Estimated by a model fitted to DFT

Pm-3m Ba3SnO(100) deposited on P63/mcm Zr5Si3(10-10) by estimated r²SCAN+rVV10 -> work of separation W_sep 1.84 J/m²
Cmcm TiSi2(021) on P-3m1 La2O3(01-11) by estimated r²SCAN+rVV10 (remark: this method failed a lab check: work of separation) -> work of separation W_sep 1.33 J/m²
Pm-3m CsAu(110) deposited on F-43m InP(110) by estimated r²SCAN+rVV10 -> work of separation W_sep 0.64 J/m²
KBr(001) with a Cr(110) overlayer by estimated r²SCAN+rVV10 (remark: this method failed a lab check: a work of adhesion's change between two substrates) -> work of separation W_sep 0.33 J/m²
P63/mmc PtSb(10-10) deposited on P6/mmm YSi2(10-11) by estimated r²SCAN+rVV10 -> work of separation W_sep 1.3 J/m²
Fm-3m Ag(110) deposited on Pnma LaGaO3(100) by estimated r²SCAN+rVV10 (remark: this method failed a lab check: work of separation) -> work of separation W_sep 0.87 J/m²
Fm-3m Ir(100) deposited on C2/m TaSb2(10-1) by estimated r²SCAN+rVV10 -> work of separation W_sep 3.17 J/m²
R-3m CdCl2(0001) deposited on P21/c La2SiO5(010) by estimated r²SCAN+rVV10 -> work of separation W_sep 0.37 J/m²
C2/c Cu6Sn5(001) on Pm-3m Cu3Au(110) by estimated r²SCAN+rVV10 -> work of separation W_sep 2.69 J/m²
Pm-3m CoAl(110) on P21/m Bi2In4S9(100) by estimated r²SCAN+rVV10 (remark: this method failed a lab check: work of separation) -> work of separation W_sep 1.25 J/m²
R-3 MgPdF6(0001) deposited on P63/mmc MoS2(0001) by estimated r²SCAN+rVV10 -> work of separation W_sep 0.42 J/m²
Pnnm CrB4(101) deposited on Pm-3m BaMoO3(110) by estimated r²SCAN+rVV10 -> work of separation W_sep 1.9 J/m²
Pm-3m TiRu(100) deposited on Pm-3m Ca3PN(100) by estimated r²SCAN+rVV10 (remark: this method failed a lab check: work of separation) -> work of separation W_sep 2.16 J/m²
Fm-3m Rh2P(111) deposited on P-3m1 Sb2Te(0001) by estimated r²SCAN+rVV10 -> work of separation W_sep 1.33 J/m²
Fm-3m Pt(111) deposited on Pnma NdRhO3(011) by estimated r²SCAN+rVV10 (remark: this method failed a lab check: work of separation) -> work of separation W_sep 2.38 J/m²
P63/mmc Mo2GaC(10-10) on Im-3m Cs(110) by estimated r²SCAN+rVV10 -> work of separation W_sep 0.83 J/m²